Output of a DFT surrogate for materials that may not exist

Compound & Symmetry & System & Method & ΔM$_{net}$ [μ_B] \\
\hline
tetragonal AlHfN$_2$ & P4/mmm, tetragonal & neutral Al vacancy defect, Al-rich & ML-r²SCAN & -0.01 \\
Ag3MgFe2O8 & R-3m & neutral Ag vacancy, Ag-rich & ML-r2SCAN+U & -1.31 \\
CsMgNpTe3 & Cmcm & neutral Te vacancy, Te-rich & ML-r2SCAN+rVV10 & 0.34 \\
tetragonal TaCo$_2$Al$_5$ & I4/mmm, tetragonal & neutral Ta vacancy defect, Ta-rich & ML-r²SCAN & 0.00 \\
trigonal K$_2$NaCu$_{32}$Ag$_6$ & P$\bar{3}$m1, trigonal & neutral Ag vacancy defect, Ag-rich & ML-r²SCAN & -0.01 \\
tetragonal Hg$_2$SnGeAs$_4$ & I$\bar{4}$, tetragonal & neutral Hg vacancy defect, Hg-rich & ML-r2SCAN+rVV10 & 0.00 \\
monoclinic AlNb$_3$O$_9$ & P2$_1$/c, monoclinic & neutral Al vacancy defect, Al-rich & ML-r²SCAN & 1.02 \\
tetragonal Hf$_4$Ni$_3$P$_8$ & P$\bar{4}$m2, tetragonal & neutral Ni vacancy defect, Ni-rich & ML-r2SCAN+rVV10 & 0.00 \\
rhombohedral SrB$_9$N & R$\bar{3}$m, rhombohedral & neutral B vacancy defect, B-rich & ML-r²SCAN & 0.92 \\
tetragonal Cs$_3$MnCl$_5$ & I4/mcm, tetragonal & neutral Mn vacancy defect, Mn-rich & ML-r2SCAN+U+rVV10 & 0.10 \\
NiClAgZn & F-43m & neutral Ni vacancy, Ni-rich & ML-r²SCAN & 0.00 \\
cubic Mg$_3$Cr$_2$Sb$_{18}$ & Fd$\bar{3}$m, cubic & neutral Mg vacancy defect, Mg-rich & ML-r²SCAN & 0.00 \\
orthorhombic Tl$_2$O$_3$ & Pbca, orthorhombic & neutral O vacancy defect, O-rich & ML-r²SCAN & 0.00 \\
tetragonal ZrSiNiRh$_3$ & P4/mmm, tetragonal & neutral Ni vacancy defect, Ni-rich & ML-r²SCAN & -0.32 \\
Ti2Cr2WO9 & P21/m & neutral Cr vacancy, Cr-rich & ML-r2SCAN+U & -2.92 \\
triclinic SrV$_2$(Bi$_2$O$_7$)$_2$ & P$\bar{1}$, triclinic & neutral Sr vacancy defect, Sr-rich & ML-r2SCAN+U & 0.01 \\
BaAg2Sn2 & I4/mmm & neutral Sn vacancy, Sn-rich & ML-r²SCAN & 0.00 \\
orthorhombic Hf$_{12}$MoPN$_{12}$ & Pnma, orthorhombic & neutral Hf vacancy defect, Hf-rich & ML-r²SCAN & 0.00 \\
cubic antiperovskite Ca$_3$SiO & - & neutral O vacancy defect, O-rich & ML-r²SCAN & 0.01 \\
Ba2AgZn4Co3 & P-4m2 & neutral Ba vacancy, Ba-rich & ML-r²SCAN & 0.15 \\
trigonal Ti$_2$Bi$_2$N & P$\bar{3}$m1, trigonal & neutral N vacancy defect, N-rich & ML-r²SCAN & 0.01 \\
monoclinic Fe$_3$Ni$_4$ & C2/m, monoclinic & neutral Fe vacancy defect, Fe-rich & ML-r2SCAN+rVV10 & -2.41 \\
tetragonal Zr$_9$Se$_2$ & I4$_1$/amd, tetragonal & neutral Zr vacancy defect, Zr-rich & ML-r²SCAN & 0.01 \\
Sn2In2O7 & C2/c & neutral O vacancy, O-rich & ML-r²SCAN & 0.00 \\